Rough figures, taken from calculations and perturbed at random

| Formula | Symmetry | Case | Method | Remark | Result |
|---|---|---|---|---|---|
| wurtzite GaN | P6_3mc, hexagonal | P–vacancy defect pair (P_N–V_Ga) | approximate HSE06 | P_N–v_Ga(0) can rearrange into a lower defect; P_N–v_Ga can rearrange into a lower defect | binding energy (positive if they attract) (Fermi level at the valence band's top) 1.57 eV |
| monoclinic HfO2 | P21/c | Ba on Hf's site next to Nb on Hf's site | approximate HSE06 | - | transition level above valence band (-2/-3) 5.32 eV |